Estimates for ideal, clean interfaces

formula & functional & remark & work of separation (WoS) [J m-2] \\
\hline
tetragonal ZrSiS(001)/γ-Ca$_{2}$GeO$_{4}$(100) stack & ML-estimated r²SCAN+rVV10 & this method failed a lab check: work of separation & 0.42 \\
Pnma IrGe(011) on I4/mcm BaTe2(101) & ML-estimated r²SCAN+rVV10 & this method failed a lab check: work of separation & 1.42 \\
cubic ZrIr$_{3}$(110)/cubic Ir(100) stack & ML-estimated r²SCAN+rVV10 & - & 5.94 \\
orthorhombic HfSi$_{2}$(021)/trigonal Ag$_{2}$F(01$\bar{1}$1) stack & ML-estimated r²SCAN+rVV10 & - & 1.77 \\
cubic ZrC(100)/L12 Ni$_{3}$Si(111) stack & ML-estimated r²SCAN+rVV10 & - & 2.87 \\
Pm-3m MgPd(110) on Imm2 Cu2SnTe3(010) & ML-estimated r²SCAN+rVV10 & - & 1.19 \\
Pnma Ir2Si(001) on I41md NbAs(103) & ML-estimated r²SCAN+rVV10 & - & 2.68 \\
P63/mmc Ti(0001) on P42/mnm MnF2(101) & ML-estimated r²SCAN+rVV10 & this method failed a lab check: work of separation & 3.26 \\
inverse perovskite Ti$_{3}$AlN(100)/tetragonal Co$_{2}$B(211) stack & ML-estimated r²SCAN+rVV10 & - & 4.2 \\
Fm-3m AcH2(111) on Fm-3m RbH(100) & ML-estimated r²SCAN+rVV10 & this method failed a lab check: work of separation & 0.34 \\
orthorhombic Pt$_{3}$Ge$_{2}$(100)/L12 TmIn$_{3}$(100) stack & ML-estimated r²SCAN+rVV10 & - & 3.09 \\
I4/mcm Ni2B(211) on Fm-3m Co(100) & ML-estimated r²SCAN+rVV10 & - & 4.25 \\
Pm-3m TbZn(100) on Cmcm InI(010) & ML-estimated r²SCAN+rVV10 & this method failed a lab check: work of separation & 1.82 \\
TiSi$_{2}$(021) [Cmcm]/Mn5Si3-type Ti$_{5}$Si$_{3}$(10$\bar{1}$0) stack & ML-estimated r²SCAN+rVV10 & - & 3.67 \\
cubic CaSe(100)/trigonal MgBe$_{2}$N$_{2}$(10$\bar{1}$1) stack & ML-estimated r²SCAN+rVV10 & - & 0.42 \\
Cmcm Zr3AlN(001) on P-3m1 CaMg2As2(10-11) & ML-estimated r²SCAN+rVV10 & this method failed a lab check: work of separation & 1.39 \\
tetragonal Mo$_{5}$Si$_{3}$(110)/CrSi2-type NbGe$_{2}$(10$\bar{1}$0) stack & ML-estimated r²SCAN+rVV10 & - & 3.6 \\
hexagonal NiAs(10$\bar{1}$0)/full-Heusler Co$_{2}$FeAl(111) stack & ML-estimated r²SCAN+rVV10 & - & 3.34 \\
H-phase Ti$_{2}$AlN(0001)/hexagonal MgB$_{2}$(10$\bar{1}$0) stack & ML-estimated r²SCAN+rVV10 & - & 5.63 \\
Fm-3m Pd(110) on R3c BiFeO3(11-20) & ML-estimated r²SCAN+rVV10 & this method failed a lab check: work of separation & 1.98 \\
tetragonal Mo$_{2}$B(211)/orthorhombic LaRh(001) stack & ML-estimated r²SCAN+rVV10 & - & 2.99 \\
NaCl-type InTe(100)/tetragonal NbRu(110) stack & ML-estimated r²SCAN+rVV10 & - & 2.16 \\
R-3m YOF(0001) on I41/amd TiO2(101) & ML-estimated r²SCAN+rVV10 & - & 0.61 \\
P-6m2 WC(10-11) on Fm-3m Rh(111) & ML-estimated r²SCAN+rVV10 & - & 5.01 \\